Surrogate-model predictions for real and hypothetical materials:

When a GaSb$_{0.4375}$As$_{0.5625}$/Ga$_{0.75}$Al$_{0.25}$As heterostructure, coherently strained to (001)-oriented GaAs is calculated with ML-HSE06 + SOC (remark: this method failed a lab check), the electron barrier from the first layer into the second is 0.02 eV.

When a-Te$_{0.34}$As$_{0.21}$Ge$_{0.17}$Si$_{0.14}$Se$_{0.14}$ is calculated with an ML model of a learned potential, the density is 4.56 g/cm³.

When the (10-1) surface of Y$_3$Sr$_2$Te$_6$ [C2/m] is calculated with ML-r2SCAN+rVV10, the work function is 3.14 eV.

When ordered ZnSe$_{0.75}$S$_{0.25}$ [Pmn2$_1$] is calculated with ML-r2SCANh, the static permittivity is 8.8.

When As on the Se site in Mg$_2$P$_2$Se$_6$ [R-3] is calculated with ML-DD-RSH-CAM (remark: further charges may be stable), the transition level above valence band (0/-1) is 1.53 eV.

We ran ML-r2SCAN on Rh$_4$Ni$_3$Zn$_7$Al$_2$La$_6$ [Cm] and found that its shear modulus is 26.9 GPa.

We ran ML-r2SCAN+rVV10 on CaSnTe2 [Pm] and found that its mean lattice thermal conductivity with one isotope of each element at 300 K by the Boltzmann equation in r2SCAN is 2.44 W/(m K).

We ran ML-r2SCAN+rVV10 on 1L-arsenene contacted by NiSi$_2$(111) and found that its unrelaxed work of separation is 0.73 J/m².

We ran ML-r2SCAN+rVV10 on Sn$_2$ZnCaAs$_4$ [I-4] and found that its mean electron mass is 0.089 electron masses.

We ran ML-r2SCAN on the (01-12) surface of NaLi2Sb3O9 [P3m1] and found that its surface energy is 1.23 J/m².

When the (22-1) surface of PbTe [Cm] is calculated with ML-RPBE, the adsorption energy of H by RPBE is 1.05 eV.

When the (10-11) surface of AlNb2C2 [R-3m] is calculated with an ML model of the study of adsorption in HSE06 (starting from r2SCAN's structures), the adsorption energy of O by HSE06 is -1.82 eV.

When K$_3$C$_2$O$_6$ [Pnnm] is calculated with ML-r2SCAN, the predicted band gap is 0.00 eV.

We ran ML-r2SCAN+rVV10 with HSE06 band edges on a vacancy on the Ga sublattice in GaCuSSe [Cc] (remark: further charges may be stable) and found that its transition level above valence band (0/-1) is 0.13 eV.

When a film of TiC(100) on Ba$_3$TiS$_5$(001) is calculated with ML-r2SCAN+rVV10 (remark: this method failed a lab check), the work of separation is 0.63 J/m².

We ran ML-r2SCAN with HSE06 band edges on N on O's site in Rh2O3 [Pbcn] (in the growth that favours it most) (remark: further charges may be stable) and found that its formation energy with Fermi level in mid gap is 1.79 eV.

When ZnMo$_3$Si$_2$ [P6/mmm] is calculated with ML-r2SCAN, the predicted band gap is 0.00 eV.

We ran ML-r2SCAN+rVV10 on 2L-NiBr$_2$ (remark: this method failed a lab check) and found that its work of separation is 0.220 J/m².

When Ti8Nb5Al5In4 [P-3m1] is calculated with ML-PBEsol, the resistivity at 300 K is 124 μΩ cm.

When CrCaTeO$_6$ [P-31c] is calculated with ML-r2SCAN, the shear modulus is 55 GPa.

When the (112) surface of Pd$_3$Mg [I4/mmm] is calculated with an ML model of the study of adsorption in HSE06+D4 (starting from r2SCAN's structures), the adsorption energy of N by HSE06+D4 is 0.43 eV.

We ran ML-HSE06 on Li3EuMnN3 [R-3] and found that its static permittivity is 16.3.

When Sn$_2$InY$_7$P$_2$ [I4/mmm] is calculated with ML-r2SCAN, the plasma frequency is 1.79 eV.

We ran ML-r2SCAN+U on W$_3$Cu$_6$Ta$_6$Zr$_2$Hf$_3$O$_{37}$ [P2$_1$/m] and found that its mean electron mass is 2.26 electron masses.

We ran ML-r2SCAN+rVV10 with HSE06 band edges on an Ag$_2$SiS$_3$(001)/CdTe(100) stack and found that its valence offset (film less substrate) is -0.69 eV.

When a film of LiZn(100) on Sr$_2$ZnN$_2$(001) is calculated with ML-r2SCAN+rVV10 (remark: this method failed a lab check), the work of separation is 1.09 J/m².

When amorphous Zn52Al33Sb15 oxide is calculated with ML-r2SCAN+rVV10 (remark: a learned potential made the glass), the Young's modulus is 110 GPa.

When InBi$_6$Y$_7$Sn$_2$Te$_{24}$ [R3m] is calculated with ML-r2SCAN+rVV10, the shear modulus is 13.0 GPa.

When Na-doped Ti at 700 K is calculated with ML-r2SCAN, the free energy of segregation to grain boundaries is -0.26 eV.

When amorphous silicon-carbon-nitrogen-hydrogen (43 at.% Si, 24 at.% C, 11 at.% N and 22 at.% H, density 2.372 g/cm³) is calculated with ML-r2SCAN+rVV10 (remark: a learned potential made the glass), the Young's modulus is 160 GPa.

When a-ZnInGaO$_x$ (Zn:In:Ga = 49:26:25) is calculated with ML-r2SCAN+rVV10 (remark: a learned potential made the glass), the Young's modulus is 99 GPa.

We ran ML-r2SCAN on the (001) surface of ordered In$_{0.8}$Ga$_{0.2}$ [P4/nbm] and found that its work function is 4.04 eV.